Machine-learning estimates for real and hypothetical materials (not simulated directly)

With ML-r2SCAN+rVV10, we obtain for Fd-3m HfMo2(111) on Pnma SrSnO3(101), fit 2 (remark: this method failed a lab check) a work of separation of 4.3 J/m². With ML-r2SCAN+rVV10, we obtain for Fdd2 TiP2S6(110)/R-3c Al2O3(0001) (remark: this method failed a lab check) a work of separation of 0.4 J/m². With ML-r2SCAN+rVV10, we obtain for Fm-3m SnF3(100)/I-42m Zr3GeO8(101) (remark: this method failed a lab check) a work of separation of 1.3 J/m². Calculations on C2/c GdNbO4(110)/Pm-3m RuAl(100), coincidence cell 3 with ML-r2SCAN+rVV10 (remark: this method failed a lab check) yield a work of separation of 2.2 J/m². With ML-r2SCAN+rVV10, we obtain for Im-3m V(110)/P-3m1 CaMg2As2(0001) (remark: this method failed a lab check) a work of separation of 1.8 J/m². Calculations on I-42d AgAlS2(101)/Pm-3m SrMg(111) with ML-r2SCAN+rVV10 (remark: this method failed a lab check) yield a work of separation of 1.7 J/m². With ML-r2SCAN+rVV10, we obtain for Pm-3m PrB6(111)/R-3c Al2O3(0001) (remark: this method failed a lab check) a work of separation of 1.1 J/m². Calculations on P-31c Ti6O(0001)/Fm-3m SrO(100) with ML-r2SCAN+rVV10 (remark: this method failed a lab check) yield a work of separation of 1.3 J/m². With ML-r2SCAN+rVV10, we obtain for R-3m AgScO2(0001)/Pm-3m BaSnO3(100) (remark: this method failed a lab check) a work of separation of 1.6 J/m². Calculations on Fm-3m Mg2Si(111) on F-43m InP(111)B with ML-r2SCAN+rVV10 (remark: this method failed a lab check) yield a work of separation of 1.3 J/m². With ML-r2SCAN+rVV10, we obtain for R-3m Bi3Se4(0001)/4H SiC(10-10) (remark: this method failed a lab check) a work of separation of 1.6 J/m². With ML-r2SCAN+rVV10, we obtain for Cmcm FeAl6(100)/I-42d CuGaS2(103) (remark: this method failed a lab check) a work of separation of 1.7 J/m². With ML-r2SCAN+rVV10, we obtain for R-3m RbLaS2(0001)/P21/m V2O5(001) (remark: this method failed a lab check) a work of separation of 0.6 J/m². Calculations on Fm-3m TaC(100)/P4/mmm BaNb4O6(001) with ML-r2SCAN+rVV10 (remark: this method failed a lab check) yield a work of separation of 1.7 J/m². With ML-r2SCAN+rVV10, we obtain for I-42d CuAlS2(101)/Fm-3m K2S(111) (remark: this method failed a lab check) a work of separation of 0.4 J/m². With ML-r2SCAN+rVV10, we obtain for P4mm BaTiO3(100)/Pbcn FeAl3Si2(001) (remark: this method failed a lab check) a work of separation of 2.5 J/m².